Estimated by a model fitted to DFT

At the ML-estimated r2SCAN+rVV10 level, P6₃/m Nb₃S₄(101̄0) on a Cmcm ScGe₂(021) substrate shows an interfacial work of separation of 1.73 J/m².
At the ML-estimated r2SCAN+rVV10 level, P-3m1 NiTe2(0001) on Cmcm Nb2B3(010) shows an interfacial work of separation of 2.59 J/m².
According to ML-estimated r2SCAN+rVV10, Im3̄m Cr(100) on a Pm3̄n V₃Sb(110) substrate has an interfacial work of separation of 4.2 J/m².
At the ML-estimated r2SCAN+rVV10 level, Fm3̄m LaSe(100) on a Fm3̄m Fe₃Al(100) substrate shows an interfacial work of separation of 1.84 J/m².
According to ML-estimated r2SCAN+rVV10, the PtCoO₂(112̄0) (delafossite structure)/TiN(001) interface (remark: this method has passed no lab check, and failed one on pairs that react) has an interfacial work of separation of 2.21 J/m².
According to ML-estimated r2SCAN+rVV10, Fd3̄m MgCu₂(100) on a P6₃/mmc MgMoN₂(0001) substrate (remark: this method failed a lab check: work of separation) has an interfacial work of separation of 2.67 J/m².
According to ML-estimated r2SCAN+rVV10, R-3m LiRhO2(10-14) on P63mc CdSe(10-10) has an interfacial work of separation of 0.77 J/m².
According to ML-estimated r2SCAN+rVV10, Pm3̄m LaMg(110) on a P4₂/mnm ZnF₂(100) substrate (remark: this method failed a lab check: work of separation) has an interfacial work of separation of 2.62 J/m².
According to ML-estimated r2SCAN+rVV10, Cmcm ZrTe₅(021) on a Cmcm Ta₃N₅(001) substrate (remark: this method failed a lab check: work of separation) has an interfacial work of separation of 0.55 J/m².
According to ML-estimated r2SCAN+rVV10, P6₃/mmc Co(0001) on a Pm3̄m MgPd(111) substrate has an interfacial work of separation of 2.83 J/m².
At the ML-estimated r2SCAN+rVV10 level, the VC(110) (rock salt structure)/Ga(010) interface (remark: this method has passed no lab check, and failed one on pairs that react) shows an interfacial work of separation of 2.97 J/m².
At the ML-estimated r2SCAN+rVV10 level, P2₁/m TaSe₃(001) on a R3̄m KHoS₂(0001) substrate (remark: this method failed a lab check: work of separation) shows an interfacial work of separation of 0.34 J/m².
At the ML-estimated r2SCAN+rVV10 level, P6₃/mmc Ti₂GaN(0001) on a Pmmn Ag₃Sn(001) substrate shows an interfacial work of separation of 3.22 J/m².
At the ML-estimated r2SCAN+rVV10 level, the Y₂SiO₅(1̄11) (X2 oxyorthosilicate structure)/Li(110) interface (remark: this method failed a lab check: a work of adhesion's change between two substrates) shows an interfacial work of separation of 1.22 J/m².
According to ML-estimated r2SCAN+rVV10, Fm3̄m Cu(110) on a Cmcm BaZnOS(110) substrate (remark: this method failed a lab check: work of separation) has an interfacial work of separation of 1.66 J/m².
According to ML-estimated r2SCAN+rVV10, P4/mmm MnIr(101) on an Im3̄m Mo(100) substrate has an interfacial work of separation of 4.46 J/m².